Surrogate-model predictions

{"compound": "monoclinic hafnium oxide", "system": "complex formed by the vanadium interstitial and the Li interstitial", "method": "ML-estimated HSE06", "remark": "shallow levels aren't counted", "(+/0) donor level above the valence band [eV]": 4.51}
{"compound": "3C-SiC", "space_group": "F-43m", "system": "P on Si's site next to Pd on C's site", "method": "ML-HSE06", "binding energy Eb (P_Si^{+} + Pd_C^{+} → (P_Si-Pd_C)^{2+}, energy released on pairing) [eV]": 0.07}